Machine-learning estimates, not calculations

## HfO2 in Pca21, Be interstitial beside N in place of one O atom
surrogate HSE06 results
binding energy (positive if they attract) (N_O(+3) + Be_i(+2) → N_O–Be_i(+5)): -0.78 eV